Estimated by a model fitted to DFT

surrogate HSE06 predicts that Se on C's site next to interstitial Na in 4H-SiC (P63mc) (remark: shallow levels aren't counted) has a transition level above valence band (+3/+2) of 1.9 eV.
ML-HSE06 gives the (Cd_Hf–S_O) defect complex in monoclinic HfO2 (P21/c, monoclinic) a binding energy (positive if they attract) (Fermi level at mid-gap) of 0.81 eV.
ML-estimated HSE06 gives the (As_Al–Cu_i) defect complex in alpha-Al2O3 (R-3c, rhombohedral) a binding energy (positive if they attract) (Fermi level at mid-gap) of 0.69 eV.
ML-predicted HSE06 predicts that the (Co_i–O_i) defect complex in diamond cubic Si (Fd-3m, cubic) has a binding energy (positive if they attract) (Co_i(+1) + O_i(0) → Co_i–O_i(+1)) of 0.41 eV.
ML-estimated r2SCAN gives Na interstitial migration in monoclinic ZrO2 (q = +1) a migration barrier of 2.36 eV.
surrogate HSE06 gives the (Ag_Ga–Mg_In) defect complex in ZnGaInO4 (P2/m, monoclinic) (an ordered alloy) (remark: shallow levels aren't counted) a transition level below conduction band (-2/-3) of 1.04 eV.
estimated HSE06 predicts that Va_Ge-mediated Cl_Ge diffusion in diamond-cubic Ge (q = -1) has a migration barrier of 1.54 eV.
surrogate HSE06 predicts that the (Fe_In–N_O) defect complex in bixbyite In2O3 (Ia-3, cubic) has a binding energy (positive if they attract) (Fermi level at the host's own trapped hole's level) of 0.39 eV.
surrogate HSE06 predicts that the (As_N–Sb_Al) defect complex in 2H-AlN (remark: shallow levels aren't counted) has a transition level above valence band (+2/+1) of 3.49 eV.
ML-HSE06 predicts that F on O's site next to P on Zr's site in HfZrO4 (Pc) (an ordered alloy) has a binding energy (positive if they attract) (between neutral defects) of 1.86 eV.
estimated HSE06 gives the (Ti_Si–Ti_Si) defect complex in beta-Si3N4 a binding energy (positive if they attract) (Ti_Si(-1) + Ti_Si(0) → Ti_Si–Ti_Si(-1)) of 0.35 eV.
ML-predicted HSE06 gives the (B_Ga–Be_Ga) defect complex in zinc-blende GaAs a binding energy (positive if they attract) (B_Ga(0) + Be_Ga(-1) → B_Ga–Be_Ga(-1)) of -0.07 eV.
ML-HSE06 gives the (C_N–F_i) defect complex in wurtzite GaN (P63mc, hexagonal) a binding energy (positive if they attract) (Fermi level at the conduction band's bottom) of -0.46 eV.